Estimates from a network trained on simulations

[ML-r2SCAN+rVV10] Mg5Te4S (space group P3m1): distance to the next conduction band = 0.4 eV
[ML-DFT (r2SCAN)] TlLi5O4 (space group P42/nmc): distance to the next conduction band = 0.7 eV
[ML-DFT (r2SCAN)] VSrF7 (space group P21/m): distance to the next conduction band = 0.0 eV
[ML-r2SCAN+rVV10] Li2Fr2SiS4 (space group P-1): distance to the next conduction band = 0.5 eV
[ML-DFT (r2SCAN)] Mg2Sb2O7 (space group P3): distance to the next conduction band = 3.2 eV
[ML-DFT (r2SCAN)] Ba2TeO2(AsO4)2 (space group C2/m): distance to the next conduction band = 1.1 eV
[ML-DFT (r2SCAN)] S11MoO36 (space group Pmmm): distance to the next conduction band = 0.0 eV
[ML-DFT (r2SCAN)] LaZn3P3 (space group P63/mmc): distance to the next conduction band = 0.1 eV
[ML-r2SCAN+rVV10] GaSc3Te6 (space group Cmc21): distance to the next conduction band = 0.1 eV
[ML-r2SCAN+rVV10] TlRbAs5 (space group Amm2): distance to the next conduction band = 0.3 eV
[ML-DFT (r2SCAN)] LuRb3As2O6 (space group P-3m1): distance to the next conduction band = 0.5 eV
[ML-DFT (r2SCAN)] Ta24BeBa5O66 (space group P3): distance to the next conduction band = 0.1 eV
[ML-r2SCAN+rVV10] Ir2TlCsBr8 (space group P1): distance to the next conduction band = 0.4 eV
[ML-r2SCAN+rVV10] Ca7SCl12 (space group R-3): distance to the next conduction band = 0.1 eV
[ML-DFT (r2SCAN)] NaCa2NpO6 (space group R3): distance to the next conduction band = 0.7 eV
[ML-DFT (r2SCAN)] PbTi2RaBa2O9 (space group R3): distance to the next conduction band = 1.9 eV
[ML-r2SCAN+rVV10] N5H5F5O2Zn (space group C2/m): distance to the next conduction band = 0.3 eV
[ML-r2SCAN+rVV10] C12H14CrCl5Nb2 (space group P21/c): distance to the next conduction band = 0.0 eV
[ML-DFT (r2SCAN)] Fe2MnP12 (space group Pbcn): distance to the next conduction band = 0.0 eV
[ML-r2SCAN+rVV10] TaCuRb2S4 (space group Fddd): distance to the next conduction band = 0.0 eV
[ML-r2SCAN+rVV10] S12H21IN2O (space group P-1): distance to the next conduction band = 0.1 eV
[ML-DFT (r2SCAN)] Cs3CaPb2F9 (space group P-3m1): distance to the next conduction band = 0.2 eV
[ML-DFT (r2SCAN)] GaScNa2Si4O12 (space group C2): distance to the next conduction band = 0.9 eV
[ML-DFT (r2SCAN)] Pa2Pb2O7 (space group Cmmm): distance to the next conduction band = 0.4 eV
[ML-r2SCAN+rVV10] BiRa2Cl (space group R-3m): distance to the next conduction band = 1.8 eV
[ML-r2SCAN+rVV10] CaCs2H2Br2 (space group I4/mmm): distance to the next conduction band = 0.3 eV
[ML-r2SCAN+rVV10] RbHgAlAs2 (space group C2/m): distance to the next conduction band = 0.5 eV
[ML-r2SCAN+rVV10] barium chloroiodide (space group P3m1): distance to the next conduction band = 1.4 eV
[ML-DFT (r2SCAN)] ordered BaYTe2.25Se0.75Au (space group P21): distance to the next conduction band = 0.1 eV
[ML-DFT (r2SCAN)] BaMo2O7 (space group C2/c): distance to the next conduction band = 0.0 eV
[ML-r2SCAN+rVV10] ordered Ba2MgSbAs0.6P0.4 (space group P21/c): distance to the next conduction band = 0.0 eV
[ML-r2SCAN+rVV10] BiMnSe2I (space group P-1): distance to the next conduction band = 0.2 eV